Within ML-r2SCAN+rVV10, V3AlSe4 (No. 186) is found to have a zero point energy of 36 meV/atom.
Within ML-r2SCAN, GeAs4 (No. 2) is found to have a zero point energy of 30 meV/atom.
Mn7Al46In (No. 194) was studied in ML-r2SCAN, where its zero point energy equals 44 meV/atom.
Within ML-r2SCAN, KNaEuTaO5 (No. 129) is found to have a zero point energy of 57 meV/atom.
Au2O3 (No. 166) was studied in ML-r2SCAN+rVV10, where its zero point energy equals 64 meV/atom.
Within ML-r2SCAN+rVV10, MnZn2Ga2P4 (No. 17) is found to have a zero point energy of 41 meV/atom.
Within ML-r2SCAN, BeRh2B6 (No. 162) is found to have a zero point energy of 90 meV/atom.
Ba4NiLaO8 (No. 65) was studied in ML-r2SCAN+U, where its zero point energy equals 46 meV/atom.
Within ML-r2SCAN, Mg5Al4Ge5O21 (No. 2) is found to have a zero point energy of 81 meV/atom.
Within ML-r2SCAN, CaMg5 (No. 191) is found to have a zero point energy of 32 meV/atom.
Mg8TeSe3S4 (No. 122) was studied in ML-r2SCAN+rVV10, where its zero point energy equals 40 meV/atom.
SrLa2Se4 (Cmcm) was studied in ML-r2SCAN+rVV10, where its zero point energy equals 21 meV/atom.
Within ML-r2SCAN+rVV10, Cu2ZnTiS4 (I-42m) is found to have a zero point energy of 40 meV/atom.
Within ML-r2SCAN, SrB2HfO6 (R3) is found to have a zero point energy of 95 meV/atom.
Cs4TlNaGa2F12 (No. 166) was studied in ML-r2SCAN, where its zero point energy equals 37 meV/atom.
Within ML-r2SCAN+U, GaCrTiO6 (P42nm) is found to have a zero point energy of 72 meV/atom.
CuCaSeS (No. 160) was studied in ML-r2SCAN, where its zero point energy equals 31 meV/atom.
CsBa3Mg3ZnSb2As3 (No. 2) was studied in ML-r2SCAN+rVV10, where its zero point energy equals 24 meV/atom.
Within ML-r2SCAN, RbScO2 (No. 166) is found to have a zero point energy of 53 meV/atom.
Within ML-r2SCAN, MgGaF5 (No. 20) is found to have a zero point energy of 60 meV/atom.
KScFe(CN)6 (No. 163) was studied in ML-r2SCAN, where its zero point energy equals 105 meV/atom.
Ti2RuPdSb2 (I-42d) was studied in ML-r2SCAN, where its zero point energy equals 33 meV/atom.
Within ML-r2SCAN+U, Fr2CrI4 (No. 14) is found to have a zero point energy of 14 meV/atom.
Within ML-r2SCAN, La3Co4Sn13 (Pm-3n) is found to have a zero point energy of 22 meV/atom.